1. amorphous Nb–Sr–O–N (24.8 at.% Nb, 13.9 at.% Sr, 31.9 at.% O and 29.4 at.% N): ML-r²SCAN+rVV10 (remark: a learned potential made the glass) E 81 GPa
2. ZnMn2S3 (Cmc2_1, No. 36), V_Zn: ML-DD-RSH-CAM (remark: further charges may be stable) acceptor ionization energy (0/−) 1.49 eV
3. amorphous Si67Ta29Ti4 oxide: ML-r²SCAN (remark: a learned potential made the glass) energy of formation -2.94 eV/atom
4. Mo3Sn deposited on amorphous Al2O3, interfacial oxygen 7 nm⁻²: ML-r²SCAN (remark: a learned potential made the glass; this method failed a lab check) effective metal work function 4.99 eV